Machine-learning estimates for real and hypothetical materials.

NiSi<sub>2</sub>(111) contact to 1L-WSSe (Se side down)
functional: ML-r2SCAN+rVV10
unrelaxed work of separation: 0.36 J/m²

Al(111) contact to 1L-TiS<sub>3</sub>
functional: ML-r2SCAN+rVV10
unrelaxed work of separation: 1.41 J/m²

Cu(111) contact to 1L-phosphorene
functional: ML-r2SCAN+rVV10
unrelaxed work of separation: 1.49 J/m²

Pd(100) contact to 1L-SnSe
functional: ML-r2SCAN+rVV10
unrelaxed work of separation: 2.52 J/m²

Rh(100) contact to 1L-WSi<sub>2</sub>N<sub>4</sub>
functional: ML-r2SCAN+rVV10
unrelaxed work of separation: 0.60 J/m²

monolayer phosphorene on Nb(100)
functional: ML-r2SCAN+rVV10
unrelaxed work of separation: 6.38 J/m²

Ga(010) contact to 1L-antimonene
functional: ML-r2SCAN+rVV10
unrelaxed work of separation: 0.97 J/m²

PdTe<sub>2</sub> contact to 1L-SnSe<sub>2</sub>
functional: ML-r2SCAN+rVV10
unrelaxed work of separation: 0.29 J/m²

Cu(100) contact to 1L-WS<sub>2</sub>
functional: ML-r2SCAN+rVV10
unrelaxed work of separation: 0.95 J/m²

Tl(0001) contact to 1L-MoSSe (Se side down)
functional: ML-r2SCAN+rVV10
unrelaxed work of separation: 0.46 J/m²

Fe(110) contact to 1L-TiS<sub>3</sub>
functional: ML-r2SCAN+rVV10
unrelaxed work of separation: 3.70 J/m²

In(101) contact to 1L-ZrSe<sub>2</sub>
functional: ML-r2SCAN+rVV10
unrelaxed work of separation: 0.55 J/m²

Pt(110) contact to 1L-MoSe<sub>2</sub>
functional: ML-r2SCAN+rVV10
unrelaxed work of separation: 1.51 J/m²

PtTe contact to 1L-ZrNCl
functional: ML-r2SCAN+rVV10
unrelaxed work of separation: 0.23 J/m²

Ir(111) contact to 1L-ZrS<sub>3</sub>
functional: ML-r2SCAN+rVV10
unrelaxed work of separation: 2.01 J/m²

monolayer SnSe on Ag(110)
functional: ML-r2SCAN+rVV10
unrelaxed work of separation: 0.95 J/m²

Cu(100) contact to 1L-HfSe<sub>2</sub>
functional: ML-r2SCAN+rVV10
unrelaxed work of separation: 0.94 J/m²

monolayer PtS2 on Y(0001)
functional: ML-r2SCAN+rVV10
unrelaxed work of separation: 4.60 J/m²

Zn(0001) contact to 1L-WSi<sub>2</sub>N<sub>4</sub>
functional: ML-r2SCAN+rVV10
unrelaxed work of separation: 0.38 J/m²

Al(111) contact to 1L-SnO
functional: ML-r2SCAN+rVV10
unrelaxed work of separation: 0.46 J/m²

NiSi<sub>2</sub>(111) contact to 1L-PdSe<sub>2</sub>
functional: ML-r2SCAN+rVV10
unrelaxed work of separation: 1.84 J/m²

monolayer MoSi2N4 on Cd(0001)
functional: ML-r2SCAN+rVV10
unrelaxed work of separation: 0.35 J/m²

CoSi<sub>2</sub>(111) contact to 1L-WS<sub>2</sub>
functional: ML-r2SCAN+rVV10
unrelaxed work of separation: 0.36 J/m²

Al(110) contact to 1L-α-In<sub>2</sub>Se<sub>3</sub> (tetrahedral In down)
functional: ML-r2SCAN+rVV10
unrelaxed work of separation: 0.71 J/m²